Estimates, from a fitted model

For each compound: ML-estimated band gap [eV]; ML-estimated tensile modulus [GPa]
MgCa2As2 = 1.74 75
LiMnAsO4 = 3.78 104
hexagonal BaAlSbS3F2 (space group P-62c, No. 190) = 2.86 48.9
Ag4BiAsSeO5 = 1.67 48.1
Cd12Ge17(B4Te29)2 = 0.83 32.9
Sr5Cr3O9F = 2.66 176
Mg0.8Cd1.2Ge = 0.37 79
Zr0.4Ti0.6O2 = 3.55 230
Ge16H8I2N2O2 = 1.66 31.8
RbTeI3 = 1.40 15.0
Mn12Al8Ge17O58 = 3.82 189
As0.16Sb1.84Se3 = 1.14 35.4
CrBPbF4 = 3.12 37.9
AgTe2PO7 = 3.68 66
RbInTe2O6 = 3.93 55
Zr0.14Sn0.86Se2 = 1.04 46.5
Zr3Si2Ag6S13 = 2.15 51
Li8GeS6 = 3.44 58
Se2Sn3Te9Tl7Tm = 0.60 27.3
Ti2Dy2S2O5 = 1.85 167
B0.12Ga0.38In0.5P0.97Mg0.03 = 1.82 108
Cs3Nb2SSe11 = 1.52 23.0
AgCu2Bi0.06Sb0.94S4 = 0.97 56
PrOF = 5.58 153
Fe3AlO6 = 2.25 240
NaSm3TiS7 = 1.67 82
K2SiTe3 = 1.79 18.3
Sr9Sb10S30 = 1.97 45.8
Ag5As(S2F)2 = 1.90 31.0
LiNb0.4Ta0.6O3 = 4.05 189
BaPt2Se3 = 1.28 32.7
Zn3NiO4 = 3.44 182